Estimates, from a fitted model

Columns: ML-estimated band gap [electron volts]; ML-estimated rigidity [GPa]; ML-estimated total thermal conductivity [W/(cm K)]; ML-estimated formation enthalpy [eV/atom]; ML-estimated atomic volume [Å³ per atom]
F-43m NaZnN = 1.42 56 0.076 -0.23 12.7
BaNi0.15Zn0.85As2O7 = 3.85 33.6 0.019 -2.0 13.9
ZnMo0.26W0.74O4 (P2/c, monoclinic) = 3.34 52 0.028 -2.1 11.1
Ge0.76SeSi0.19 = 1.42 15.2 0.012 -0.33 24
RbSc(SO4)2 (P-3m1, trigonal) = 5.88 23.2 0.027 -2.3 15.0
CsK(PSe4)2 = 2.29 7.1 0.0067 -0.56 31
TlEu(SO4)2 = 2.83 22.4 0.024 -2.0 14.0
Na2Al2Se6Si = 3.30 11.9 0.010 -1.1 26